To the reader: each result here is what a machine-learned model estimates the named functional would give, not a calculation or measurement. Some random noise has been added.

This section concerns substitutional Al at the interface that Si(001) forms with amorphous Ta0.6Si0.4O2.3 (remark: an idealized interface; a learned potential made the glass), whose interface segregation energy in estimated r2SCAN is -1.1 eV.
The estimated r2SCAN functional places the energy of segregation (dopant at the optimal interface site minus dopant in the semiconductor) for the vanadium interstitial at the interface of Si(001) with an overlayer of Y5Sn3 (remark: an idealized interface) at -2.1 eV.
Note that the estimated HSE06 pair binding energy for the nearest-neighbour configuration of interstitial Cr and Te occupying one As site in zinc-blende GaAs (remark: all defects neutral) is 0.1 eV.
Result for a defect pair in monolayer MoSe2 with the B_Mo substitutional defect next to one Si atom in place of a host Se atom, estimated HSE06 level, neutral-pair binding energy (positive when the pair is more stable than its separate neutral parts): 2.1 eV.
In this work, the interface segregation energy for As occupying one Ge site at the interface of Ge(111) with an overlayer of Sr (remark: an idealized interface) at the estimated r2SCAN level is about -1.1 eV.
The short answer is that the estimated r2SCAN dopant segregation energy for an interstitial Cu atom at the interface between Pb and Si(110) (remark: an idealized interface) is -1.5 eV.
In estimated r2SCAN, the solute segregation energy (energy with the dopant at its preferred interface site less that with it in the semiconductor) associated with Co at an interstitial site at the interface that Si(001) forms with Tl (remark: an idealized interface) is about -0.8 eV.
System: the first-neighbour pair formed by Cd occupying one Si site and As substituting for O in α-quartz SiO2; functional: estimated HSE06; pairing energy (isolated neutral defects minus neutral pair, positive if bound): 5.2 eV.
Note on one Ba atom in place of a host Al atom paired with a single W interstitial at nearest-neighbour distance in θ-Al2O3: pair binding energy (neutral charge states, negative if unbound) with estimated HSE06 is 5.8 eV.
Estimated HSE06 predicts the pair binding energy (neutral charge states, negative if unbound) for a substitutional Li atom directly beside interstitial Ta in Ge to be 2.4 eV.
